Machine-learning estimates for real and hypothetical materials:

Al₂ZnZr (#139), (001) facet
functional: ML-r2SCAN
work function: 4.04 eV